ML-r²SCAN predicts that AgMgGa₃ (space group I4̄m2) has an estimated band gap of 0.0 eV.
ML-r2SCAN+rVV10 predicts that MnFeIr₄ (space group P6₃/m) has an estimated band gap of 0.0 eV.
ML-r²SCAN predicts that Co₃Rh₃Pt₂ (space group R3̄m) has an estimated band gap of 0.0 eV.
ML-r²SCAN predicts that MnTi11N6 (space group Cm) has an estimated band gap of 0.0 eV.